PbBiZrNbO7 in P41 / ML-r2SCAN (remark: without LO-TO splitting) / highest zone-center phonon: 834 cm⁻¹
Ga₄SnP₂S in I-42m, (1 0 1) face / ML-r2SCAN+rVV10 / ionization energy: 5.18 eV
Y₂ZrN₃ in Immm / ML-r2SCAN / phonon-limited resistivity at 300 K: 16.6 μΩ cm
Ti₄WB in P4/mcc, (2 1 0) face / ML-r2SCAN / surface energy: 2.47 J/m²